Approximate values from a learned model for known or invented materials (not calculations)

[ML-r2SCAN] monoclinic Cs2K4Pd3C6 (space group C2/m): Tr(κL)/3 of the isotopically pure material at 300 K (BTE, r2SCAN functional) = 3 W m-1 K-1
[ML-r2SCAN] amorphous titanium niobium bismuth oxide (Ti0.72Nb0.22Bi0.06O2.08) (remark: a learned potential made the glass): static dielectric constant = 31
[ML-r²SCAN with HSE06 band edges] Ta deposited on 3C-SiC(110) (remark: this method failed a lab check): electron barrier height = 0.3 eV
[ML-r2SCAN] a-Zr-N-Si (35 at.% N and 14 at.% Si, balance Zr) (remark: a learned potential made the glass): formation energy relative to the pure elements = -1.2 eV atom⁻¹
[an ML model of the study of adsorption in HSE06 (starting from r²SCAN+rVV10's structures)] rhombohedral Br4Te3Se(01-18) slab (space group R-3m): Ead of S using HSE06 = 0.8 eV
[ML-r²SCAN+U] HoInO3 (space group Pnma), (120) surface, from the bulk band edges (remark: 4f levels left out): ionisation energy = 6.5 eV
[ML-DD-RSH-CAM] monoclinic MgZn2Te3 (space group Cc), point defect Li_Mg (remark: further charges may be stable): acceptor ionization energy (0/1-) = 0.1 eV
[ML-r²SCAN+rVV10] rhombohedral K2Cu(SO3)2(0001) slab (space group R-3m): ionisation energy = 3.7 eV
[ML-r²SCAN+rVV10] monoclinic Hf7TiCu16O24(1 0 0) slab (space group P2_1): surface energy per unit area = 1.0 J/m2
[ML-r2SCAN] hexagonal Pt2Ge (space group P-62m) (remark: without LO-TO splitting): top zone-centre optical mode = 252 cm^-1
[ML-r²SCAN+rVV10] P3121 GaPO4(0001) on P-4m2 Si3Ge(210) [diamond structure (310)] (remark: this method failed a lab check): work of separation per unit area = 1.9 J/m2
[ML-r²SCAN+rVV10] orthorhombic RaGdCuSe3 (space group Cmcm): effective mass of electrons = 0.6 m0
[ML-r²SCAN+D3] a-As-Te-Se-Sb-Ge (38 at.% Te, 14 at.% Se, 6 at.% Sb and 2 at.% Ge, balance As) (remark: a learned potential made the glass): estimated band gap excluding tail states = 1.1 eV
[ML-r²SCAN+rVV10 with HSE06 band edges] Bi(0001)/1L ZrSe3 (remark: this method failed a lab check): electron barrier height = 0.4 eV
[ML-r2SCAN] Li2InAlS4 (space group I-4): bulk modulus B = 44 GPa
[ML-r²SCAN with HSE06 band edges] ScSi deposited on ZnO(000-1) (remark: this method failed a lab check): electron barrier height = 0.0 eV